| compound | theory | smallest cross-interface atomic separation [Å] |
|---|---|---|
| Pbcn Mo2C(111) covered by Fm-3m BaS(100) | ML-r2SCAN+rVV10 | 2.46 |
| I4/m Ti5Se4(100) covered by C2/m Al2O3(100) | ML-r2SCAN+rVV10 | 2.48 |
| Fm-3m HoS(100) covered by Fm-3m Pt(111) | ML-r2SCAN+rVV10 | 2.65 |
| Fm-3m AgCl(110) on R-3 ZnSnF6(01-12) | ML-r2SCAN+rVV10 | 2.38 |